(C4H8O2As2)(C4H6O4) (space group P-1, No. 2) | ML-HSE | estimated energy band gap 5.84 eV